{"formula": "crystalline Ti3AuN4 deposited on amorphous Al2O3", "xc": "ML-r²SCAN", "remark": "a learned potential made the glass; this method failed a lab check", "EWF [eV]": 3.81}
{"formula": "largely disordered Pt3Sr deposited on amorphous HfO2, with 7 O/nm² at the interface", "xc": "ML-r²SCAN", "remark": "a learned potential made the glass; this method failed a lab check", "EWF [eV]": 5.18}